Estimates for ideal, clean interfaces

P6/mmm ZrB2(0001) on R-3m NaScO2(10-11); ML-predicted r²SCAN+rVV10 (remark: this method failed a lab check: work of separation); work per unit area to separate the interface into two free surfaces 1.65 J/m2
P21/c MoO2(100) on Cm ScAl3N4(010) [wurtzite (11-20)]; ML-predicted r²SCAN+rVV10 (remark: this method failed a lab check: work of separation); work per unit area to separate the interface into two free surfaces 2.91 J/m2
C2/m NbAs2(20-1)/P4/nmm Ta2Se(001) junction; ML-predicted r²SCAN+rVV10; work per unit area to separate the interface into two free surfaces 0.63 J/m2
Pnnm PtGe2(010)/P63/mmc BaAgP(10-12) junction; ML-predicted r²SCAN+rVV10 (remark: this method failed a lab check: work of separation); work per unit area to separate the interface into two free surfaces 1.45 J/m2
Fm-3m SrSe(100) on Fm-3m RbCl(110); ML-predicted r²SCAN+rVV10; work per unit area to separate the interface into two free surfaces 0.34 J/m2
Pm-3m NbO(110)/Pm-3m ThRh3(100) junction; ML-predicted r²SCAN+rVV10; work per unit area to separate the interface into two free surfaces 3.69 J/m2
V(110) on a HfSi(111) (FeB structure) substrate; ML-predicted r²SCAN+rVV10 (remark: this method has passed no lab check, and failed one on pairs that react); reversible work per unit area to separate the interface into two free surfaces 4.13 J/m2
Pm-3m YB6(111) on Pm-3m HoRh(111); ML-predicted r²SCAN+rVV10; work per unit area to separate the interface into two free surfaces 2.99 J/m2
Im-3m Mo(100)/P63/mmc Ti(10-10) junction; ML-predicted r²SCAN+rVV10; work per unit area to separate the interface into two free surfaces 5.26 J/m2
P21/m NbSe3(001)/Fd-3m YNi2(110) junction; ML-predicted r²SCAN+rVV10; work per unit area to separate the interface into two free surfaces 2.48 J/m2
P63/mmc TiSe(10-10) on P4/nbm BaAl2Te4(100); ML-predicted r²SCAN+rVV10 (remark: this method failed a lab check: work of separation); work per unit area to separate the interface into two free surfaces 0.51 J/m2
Pm-3m RuAl(100)/Fd-3m PrMg2(111) junction; ML-predicted r²SCAN+rVV10; work per unit area to separate the interface into two free surfaces 4.36 J/m2
I4/mcm Ni2B(101) on P-1 Mg2V2O7(001); ML-predicted r²SCAN+rVV10 (remark: this method failed a lab check: work of separation); work per unit area to separate the interface into two free surfaces 1.23 J/m2
Cmcm ScGe(111) on Pnma Cr3C2(001); ML-predicted r²SCAN+rVV10; work per unit area to separate the interface into two free surfaces 3.43 J/m2
P-3m1 Ta2C(01-11) on Cmcm Hf3AlN(010); ML-predicted r²SCAN+rVV10; work per unit area to separate the interface into two free surfaces 4.01 J/m2
P4/nmm AgLaOS(001) on P42/m PdS(001); ML-predicted r²SCAN+rVV10; work per unit area to separate the interface into two free surfaces 1.52 J/m2